crystal  space group  functional  remark  result
Ta₅CrGa₂SiW₅  #156  ML-DFT-r2SCAN  -  E_f -0.17 eV/atom
Ta₃PtAs  #14  ML-DFT-HSE06  -  estimated band gap 0.00 eV
Hf₄Zr₂S₃N₆  #9  ML-DFT-HSE06  -  clamped-ion dielectric permittivity ε(∞) 7.49
Cd3Ca on amorphous HfSiO4  -  ML-DFT-r2SCAN  a learned potential made the glass  unrelaxed work of separation 1.52 J/m²